Predictions of a model fitted to DFT for known or invented materials (not calculations)

Compound, Method, Remark, Dens. [g cm⁻³]
"a-La–Hf–Zr–O–N (13.9 at.% La, 13.6 at.% Hf, 11.2 at.% Zr, 42.9 at.% O and 18.4 at.% N)", ML-r2SCAN+rVV10, a learned potential made the glass, 7.14
"a-Si–B–Y–O–N (30.5 at.% Si, 2.9 at.% B, 2.5 at.% Y, 53.8 at.% O and 10.2 at.% N)", ML-r2SCAN+rVV10, a learned potential made the glass, 2.55
"a-La–Ti–Hf–O (13.9 at.% La, 12.1 at.% Ti, 9.6 at.% Hf and 64.3 at.% O)", ML-r2SCAN+rVV10, a learned potential made the glass, 6.38
"a-Hf–Zr–Sr–O (23.4 at.% Hf, 7.6 at.% Zr, 3.4 at.% Sr and 65.5 at.% O)", ML-r2SCAN+rVV10, a learned potential made the glass, 8.05
amorphous Ga43Te57, ML-r2SCAN+rVV10, a learned potential made the glass, 5.36
"a-Si–Zn–O (22.8 at.% Si, 15.8 at.% Zn and 61.4 at.% O)", ML-r2SCAN+rVV10, a learned potential made the glass, 3.25
amorphous Zr69Ta25Th6 oxide, ML-r2SCAN+rVV10, a learned potential made the glass, 6.46
amorphous Cu53Nb42Ta5 oxide, ML-r2SCAN+rVV10, a learned potential made the glass, 5.26
amorphous Bi51W49 oxide, ML-r2SCAN+rVV10, a learned potential made the glass, 7.21
amorphous Al78Ti22 oxide, ML-r2SCAN+rVV10, a learned potential made the glass, 3.38
"a-Zr–Ti–La–O (22 at.% Zr, 8.8 at.% Ti, 3 at.% La and 66.2 at.% O)", ML-r2SCAN+rVV10, a learned potential made the glass, 5.23
"a-Hf–Ti–Ta–Al–O (17.1 at.% Hf, 7.6 at.% Ti, 5.3 at.% Ta, 3 at.% Al and 67.1 at.% O)", ML-r2SCAN+rVV10, a learned potential made the glass, 7.61
a-GeTeSe (atomic ratio Ge:Te:Se = 8:31:61), ML-r2SCAN+rVV10, a learned potential made the glass, 4.79
a-GeSiTeS (atomic ratio Ge:Si:Te:S = 47:5:16:32), ML-r2SCAN+rVV10, a learned potential made the glass, 4.21
a-FeSiB (atomic ratio Fe:Si:B = 59:10:31), ML-DFT (r2SCAN), a learned potential made the glass, 6.71
"a-B–W–Zn–Si–O (11.7 at.% B, 9.3 at.% W, 6.9 at.% Zn, 6.6 at.% Si and 65.5 at.% O)", ML-r2SCAN+rVV10, a learned potential made the glass, 4.00
amorphous La85Zr10Ba5 oxide, ML-r2SCAN+rVV10, a learned potential made the glass, 6.08
a-InSbTe (atomic ratio In:Sb:Te = 4:4:92), ML-r2SCAN+rVV10, a learned potential made the glass, 5.81
"a-Ta–Ba–Ti–O (26.27 at.% Ta, 2.69 at.% Ba, 0.9 at.% Ti and 70.15 at.% O)", ML-r2SCAN+rVV10, a learned potential made the glass, 7.29
"a-Hf–Zr–O–N (26.3 at.% Hf, 12.9 at.% Zr, 25.5 at.% O and 35.3 at.% N)", ML-r2SCAN+rVV10, a learned potential made the glass, 8.62
"a-In–Sn–O (25.1 at.% In, 12.4 at.% Sn and 62.5 at.% O)", ML-r2SCAN+rVV10, a learned potential made the glass, 6.79
amorphous Ti49W23Al28, ML-DFT (r2SCAN), a learned potential made the glass, 7.38
"a-Si–Ca–Y–O–N (25 at.% Si, 9.3 at.% Ca, 8.1 at.% Y, 30 at.% O and 27.7 at.% N)", ML-r2SCAN+rVV10, a learned potential made the glass, 3.39
a-HfGe (atomic ratio Hf:Ge = 58:42), ML-r2SCAN+rVV10, a learned potential made the glass, 11.55